Surrogate-model predictions

At the ML-estimated r²SCAN+rVV10 level, Pnma LaRhO3(110)/R-3m MgB9N(0001) shows a work of separation of 2.5 J/m².